Within ML-HSE06 + SOC, the gallium antimonide/In0.5Al0.1875Ga0.3125As0.8125Sb0.1875 interface, strained to Al0.75Ga0.25Sb (001) (remark: this method failed a lab check) is found to have a CBO (In0.5Al0.1875Ga0.3125As0.8125Sb0.1875 relative to GaSb) of -0.55 eV.

the In0.8125Al0.0625Ga0.125P/In0.6875Al0.3125As0.75Sb0.25 interface, strained to InP (001) was studied in ML-HSE06 + SOC (remark: this method failed a lab check), where its CBO (In0.6875Al0.3125As0.75Sb0.25 relative to In0.8125Al0.0625Ga0.125P) equals -0.07 eV.

the silicon/Si0.75Ge0.25 interface, strained to Ge (110) was studied in ML-HSE06 + SOC (remark: this method failed a lab check), where its CBO (Si0.75Ge0.25 relative to Si) equals 0.14 eV.

Within ML-HSE06 + SOC, the MgS0.75Te0.25/Al0.6875Ga0.3125As interface, strained to In0.125Ga0.875As (001) (remark: this method failed a lab check) is found to have a CBO (Al0.6875Ga0.3125As relative to MgS0.75Te0.25) of -0.07 eV.

Within ML-HSE06 + SOC, the Si0.5Ge0.5/Si0.40625Ge0.59375 interface, strained to Si0.75Ge0.25 (001) (remark: this method failed a lab check) is found to have a CBO (Si0.40625Ge0.59375 relative to Si0.5Ge0.5) of 0.04 eV.

Within ML-HSE06 + SOC, the Si0.375Ge0.625/Si0.15625Ge0.84375 interface, strained to Si (001) (remark: this method failed a lab check) is found to have a CBO (Si0.15625Ge0.84375 relative to Si0.375Ge0.625) of 0.10 eV.

the In0.4375Ga0.5625As0.5625P0.4375/AlAs0.1875P0.8125 interface, strained to Ge (110) was studied in ML-HSE06 + SOC (remark: this method failed a lab check), where its CBO (AlAs0.1875P0.8125 relative to In0.4375Ga0.5625As0.5625P0.4375) equals -0.07 eV.

the In0.5625Ga0.4375As/aluminum phosphide interface, strained to InP (001) was studied in ML-HSE06 + SOC (remark: this method failed a lab check), where its CBO (AlP relative to In0.5625Ga0.4375As) equals 0.28 eV.

Within ML-HSE06 + SOC, the Si0.125Ge0.875/germanium interface, strained to Si0.5Ge0.5 (001) (remark: this method failed a lab check) is found to have a CBO (Ge relative to Si0.125Ge0.875) of 0.02 eV.

In0.75Al0.1875Ga0.0625As0.625Sb0.375/In0.625Al0.375As0.8125Sb0.1875 on InP(110) was studied in ML-HSE06 + SOC (remark: this method failed a lab check), where its CBO (In0.625Al0.375As0.8125Sb0.1875 relative to In0.75Al0.1875Ga0.0625As0.625Sb0.375) equals 0.08 eV.

the In0.4375Ga0.5625As0.5625P0.4375/In0.125Al0.875As interface, strained to InP (110) was studied in ML-HSE06 + SOC (remark: this method failed a lab check), where its CBO (In0.125Al0.875As relative to In0.4375Ga0.5625As0.5625P0.4375) equals 0.69 eV.

Within ML-HSE06 + SOC, the InAs0.75Sb0.25/In0.875Al0.125As0.1875P0.8125 interface, strained to InP (001) (remark: this method failed a lab check) is found to have a CBO (In0.875Al0.125As0.1875P0.8125 relative to InAs0.75Sb0.25) of 0.47 eV.

Within ML-HSE06 + SOC, the GaAs0.5P0.375Sb0.125/In0.5625Al0.4375As0.3125P0.6875 interface, strained to Ge (110) (remark: this method failed a lab check) is found to have a CBO (In0.5625Al0.4375As0.3125P0.6875 relative to GaAs0.5P0.375Sb0.125) of -0.02 eV.

Within ML-HSE06 + SOC, the indium phosphide/Al0.4375Ga0.5625As0.5Sb0.5 interface, strained to GaAs (001) (remark: this method failed a lab check) is found to have a CBO (Al0.4375Ga0.5625As0.5Sb0.5 relative to InP) of 0.48 eV.

the ZnS0.125Te0.875/gallium antimonide interface, strained to GaSb (001) was studied in ML-HSE06 + SOC (remark: this method failed a lab check), where its CBO (GaSb relative to ZnS0.125Te0.875) equals -0.41 eV.

AlAs0.1875P0.625Sb0.1875/Al0.9375Ga0.0625P0.625Sb0.375 on InP(001) was studied in ML-HSE06 + SOC (remark: this method failed a lab check), where its CBO (Al0.9375Ga0.0625P0.625Sb0.375 relative to AlAs0.1875P0.625Sb0.1875) equals 0.17 eV.

the In0.4375Ga0.5625As0.9375Sb0.0625/indium antimonide interface, strained to GaP (001) was studied in ML-HSE06 + SOC (remark: this method failed a lab check), where its CBO (InSb relative to In0.4375Ga0.5625As0.9375Sb0.0625) equals -0.23 eV.

Al0.0625Ga0.9375As0.5625Sb0.4375/AlSb on InP(001) was studied in ML-HSE06 + SOC (remark: this method failed a lab check), where its CBO (AlSb relative to Al0.0625Ga0.9375As0.5625Sb0.4375) equals 0.34 eV.

Within ML-HSE06 + SOC, the Al0.875Ga0.125As0.9375P0.0625/Si0.5625Ge0.4375 interface, strained to InP (001) (remark: this method failed a lab check) is found to have a CBO (Si0.5625Ge0.4375 relative to Al0.875Ga0.125As0.9375P0.0625) of -0.47 eV.

Within ML-HSE06 + SOC, the Si0.90625Sn0.09375/In0.4375Ga0.5625P interface, strained to Si0.75Ge0.25 (001) (remark: this method failed a lab check) is found to have a CBO (In0.4375Ga0.5625P relative to Si0.90625Sn0.09375) of 0.43 eV.

the Si0.0625Ge0.9375/Si0.6875Ge0.21875Sn0.09375 interface, strained to Ge (110) was studied in ML-HSE06 + SOC (remark: this method failed a lab check), where its CBO (Si0.6875Ge0.21875Sn0.09375 relative to Si0.0625Ge0.9375) equals -0.20 eV.

the Si0.09375Ge0.90625/Si0.40625Ge0.5Sn0.09375 interface, strained to Si (001) was studied in ML-HSE06 + SOC (remark: this method failed a lab check), where its CBO (Si0.40625Ge0.5Sn0.09375 relative to Si0.09375Ge0.90625) equals -0.20 eV.

the InAs0.875Sb0.125/Al0.25Ga0.75As0.125Sb0.875 interface, strained to GaSb (110) was studied in ML-HSE06 + SOC (remark: this method failed a lab check), where its CBO (Al0.25Ga0.75As0.125Sb0.875 relative to InAs0.875Sb0.125) equals 0.92 eV.

the GaP0.375Sb0.625/GaAs0.3125Sb0.6875 interface, strained to Ge (110) was studied in ML-HSE06 + SOC (remark: this method failed a lab check), where its CBO (GaAs0.3125Sb0.6875 relative to GaP0.375Sb0.625) equals -0.05 eV.